| compound | space group | case | theory | electron work function [eV] |
|---|---|---|---|---|
| neodymium bismuth oxide (Nd2BiO2) | P-3m1, No. 164 | (10-10) face | ML-r2SCAN+rVV10 | 3.42 |